Approximate values from a learned model (not calculations)

[ML-HSE06] Ba4N2S in Cmcm, #63: reflectance below the gap = 0.188
[ML-r2SCAN with HSE06 band edges] Zn3P2O8 in R-3m, #166, O interstitial (remark: further charges may be stable): transition level below conduction band (+1/0) = 4.27 eV
[ML-r2SCAN] FeNiGa2 in P4/mmm, #123: mean interband ε2 from 800 to 2500 nm = 32.2
[ML-r2SCAN] La3YPd28 in Fm-3m, #225: lowest plasmon = 8.6 eV